At the ML-r2SCAN level, HfPdGeAl [F-43m] shows a R(450 nm) of 48 %.